Please note that all values here are machine-learned estimates of the indicated method's results, not actual calculations or measurements. Some random noise has been added.

As for Si (Fd-3m) containing the Ti_i defect and an extra Li atom between lattice sites as nearest neighbours (remark: all defects neutral), the binding energy with ML-predicted HSE06 comes out at 0.9 eV.
Method: ML-predicted HSE06; property: pairing energy (isolated neutral defects minus neutral pair, positive if bound); structure: a pair of adjacent defects in SiGe, ordered as zinc blende (the real alloy is random) comprising substitutional Cr on the Ge site and Sn substituting for Ge; value: 0.5 eV.
For the nearest-neighbour pair of the F-on-Ge substitution and W at a site normally held by Ge in SiGe, ordered as zinc blende (the real alloy is random), the defect binding energy (pair and separate parts all uncharged, positive means bound) at the ML-predicted HSE06 level of theory is 1.39 eV.
Our ML-predicted HSE06 estimate of the total cluster binding energy for a complex of one vacancy and two N and two Si on adjoining lattice sites in germanium (remark: all defects neutral) is about 2.9 eV.
Note on the Cl_i defect trapped by a vacancy decorated with two Be on adjacent substitutional sites in Si (Fd-3m) (remark: all defects neutral): interstitial-to-cluster binding energy with ML-predicted HSE06 is 4.90 eV.
The table lists the ML-predicted HSE06 pair binding strength (energy by which the neutral pair lies below its separate neutral constituents) for the nearest-neighbour configuration of substitutional Pt on the Ge site and H substituting for Si in SiGe (F-43m) as 1.3 eV.
For Ge with one W atom in an interstitial position sitting right next to substitutional In on the Ge site, we find the ML-predicted HSE06 pair stabilization energy (energy saved by combining two neutral defects into a neutral complex) to be 1.0 eV.
Using ML-predicted HSE06, we find that the neutral-pair binding energy (positive when the pair is more stable than its separate neutral parts) for a complex of substitutional Au on the Ge site and a single Li interstitial at nearest-neighbour separation in SiGe, ordered as zinc blende (the real alloy is random) is 1.48 eV.
For substitutional Se on the Si site and the N_i defect side by side in Si, the binding energy (energy released when two neutral defects form a neutral pair) expected from ML-predicted HSE06 is about 1.3 eV.
The pair binding energy (neutral charge states, negative if unbound) for a pair of adjacent defects in SiGe, ordered as zinc blende (the real alloy is random) comprising Zr substituting for Si and the Au_Ge substitutional defect, according to ML-predicted HSE06, is 0.89 eV.
